Values estimated by a neural network (not simulated directly).

formula & space group & case & functional & remark & result \\
\hline
SrBeGeO4 & Cc & interstitial Sr & ML-HSE06 & further charges may be stable & transition level ε(0/-1) measured from the VBM 5.37 eV \\
Si$_3$Ge channel with an a-Lu$_2$O$_3$ dielectric & - & - & ML-r2SCAN with hybrid band edges & a learned potential made the glass; this method failed a lab check & conduction band offset (Lu$_2$O$_3$ minus Si$_3$Ge) 1.92 eV \\